Crystal; Space group; System; Method; Remark; VBM depth below vacuum [eV]
triclinic Mg₂Sb₂O₂S₃; P1, #1; (11̄1) face, from the bulk band edges; ML-DFT-r2SCAN; -; 5.36
monoclinic DySb₂AsSe₆; P2₁/m, #11; (001) face, from the bulk band edges; ML-r2SCAN+rVV10; 4f levels left out; 5.41